## Sr2Mg3S5 (No. 143), (10-10) slab, from the bulk band edges
ML-HSE06 hybrid DFT results
ionization energy: 5.4 eV

## H36C23N3O9 (No. 139)
ML-r2SCAN+rVV10 results
mean electron effective mass: 12 m_e

## Sc4SiCBi (No. 63)
ML-r2SCAN meta-GGA results
plasma frequency: 2.3 eV

## TmY3S6 (No. 41)
ML-r2SCAN meta-GGA results
mean electron effective mass: 0.6 m_e